Learned estimates of DFT results (not calculations):

ML-r2SCAN+rVV10 run on Pmc21 AlInN2(010) [wurtzite (10-10)] on P-3m1 SnS2(0001), fit 2 finished: shortest nearest-neighbour distance across the interface = 2.74 Å
ML-r2SCAN+rVV10 run on monoclinic CaSe2 (C2/c), at 300 kelvin finished: percentage of lattice thermal conductivity from wave-like tunnelling = 5.3
ML-DFT-r2SCAN run on tetragonal LaPdGeN (P4/nmm) finished: real relative permittivity (n² − k²) at 633 nm = 3.9
ML-r2SCAN+rVV10 run on orthorhombic Ag3VTe2S2 (Cmm2), at 300 kelvin finished: C_v-weighted anharmonic phonon linewidth as % of frequency = 3.74